Estimates, from a fitted model

For each compound: ML-estimated lattice constant c [Å]; ML-estimated volume per atom [Å³/atom]
tetragonal CoIn2.9Zn0.1 (P4_2/mnm) | 6.5 20
Gd2Al6B4Au (R-3m) | 18.2 14.9
rhombohedral Li0.15ErTl0.85S2 (R-3m) | 25.3 25
DyLu2Al2 (I4/mmm) | 9.1 24
InCdO2 (I-42d) | 9.3 14.1
hexagonal Co3Mg9Si (P6_3/mmc) | 6.6 18.0
hexagonal Gd5Ni19B6 (P6/mmm) | 7.9 12.4
tetragonal RbBiLi2 (P4_2/mmc) | 10.8 30